The numbers that follow are not calculations or measurements: all are machine-learned estimates of what the specified method would give. Some random noise has been added.

[ML-HSE06] The binding energy (neutral pair relative to its separate neutral parts, positive if bound) for Cr at an interstitial site and one Se atom in place of a host O atom side by side in β-Ga2O3 is -0.5 eV.
Note on a defect pair in monoclinic HfO2 with substitutional Nb on the Hf site next to the Pd_i defect: pair stabilization energy (energy saved by combining two neutral defects into a neutral complex) with ML-HSE06 is about 0.8 eV.
Modelling a single Nb interstitial adjacent to Ca at a site normally held by Ga in GaP (F-43m) (remark: all defects neutral) with ML-HSE06, one finds that the pairwise binding energy is 2.49 eV.
Density functional theory with ML-HSE06 puts the neutral complex binding energy for a complex of an interstitial Pt atom and the Hf-on-In substitution at nearest-neighbour separation in bixbyite In2O3 at 0.8 eV.
In this work, the interstitial trapping energy (energy before capture minus energy after, neutral charge states throughout) for C at an interstitial site attached to a vacancy whose nearest neighbours include two Sn in silicon at the ML-HSE06 level is 5.2 eV.
Next is Si (Fd-3m) containing one Cr atom in an interstitial position attached to a single As2V defect, where ML-HSE06 puts the attachment energy (one extra neutral interstitial joining a neutral cluster, positive if bound) at about 2.26 eV.
With exchange and correlation described by ML-HSE06, the binding energy (cost of moving the two defects far apart, all species neutral) for one Ni atom in place of a host Si atom and one B atom in place of a host Ge atom side by side in SiGe, ordered as zinc blende (the real alloy is random) is about 0.1 eV.
Q: What is the ML-r2SCAN+rVV10 separation energy per unit area (after relaxation, impurity kept on the side that minimizes the energy) for the Sn(100)/rhenium diboride-type ReB2(11-20) stack with S at a dose of 8.0e14 cm^-2 between the layers (remark: this method has passed no lab check, and failed one on pairs that react)? A: 0.8 J/m².
At the ML-r2SCAN level, the best-site segregation energy for the Au interstitial at the Hf3Ge2/Si(001) interface (remark: an idealized interface) is -2.56 eV.
The segregation energy (minimum dopant energy over interface sites minus its energy within the semiconductor) for one Te atom in place of a host Si atom at the buried interface of NiGe (MnP type)-covered SiGe(001) (remark: an idealized interface), according to ML-r2SCAN, is -2.3 eV.
For the Au(001)/ReB2(10-10) (rhenium diboride structure) interface with C at a dose of 1.2e15 cm^-2 (remark: not checked against measurements), the work of separation (relaxed, with the impurity staying on whichever surface gives the lower energy) expected from ML-r2SCAN is about 0.9 J/m2.
The ML-HSE06 prediction for the defect binding energy (pair and separate parts all uncharged, positive means bound) of fluorite CeO2 containing the Pt interstitial and the V_Ce defect as nearest neighbours is 5.9 eV.
Applied to LaGe on Ge(110) with the Hf_i defect at the interface (remark: an idealized interface), ML-r2SCAN gives the segregation energy (dopant energy at the best interface site minus that inside the semiconductor) as -2.8 eV.
In the case of a film of Pb(001) on Si-ended Mo3Si(110) (A15 structure) with Si at a dose of 4.5e14 cm^-2 at the interface (remark: this method has passed no lab check, and failed one on pairs that react), the relaxed work of separation (cost per unit area of detaching the film, with the impurity on the more favourable face) from ML-r2SCAN+rVV10 is about 1.0 J/m².
The table lists the ML-HSE06 neutral complex binding energy for a complex of the Hf interstitial and a single Cu atom replacing Si at nearest-neighbour separation in ZrSiO4 as 9.6 eV.
The ML-r2SCAN+rVV10 number for the relaxed film-substrate work of separation of the Pd(111)-on-MoB(112) (α-MoB structure) interface carrying an amount of Si equivalent to 0.59 ML (remark: this method has passed no lab check, and failed one on pairs that react) is 2.5 J/m².
Here the interfacial work of separation (both surfaces relaxed, impurity retained by the one that binds it more strongly) for a film of Tl(0001) on CrB-type NbB(111) with O at 13.4 atoms per nm² at the interface (remark: this method has passed no lab check, and failed one on pairs that react) is given by ML-r2SCAN+rVV10 as 0.56 J/m².
Note on Zn on the Si sublattice in the interfacial region of Zn/Si(001) (remark: an idealized interface): segregation energy per dopant atom with ML-r2SCAN is -1.6 eV.
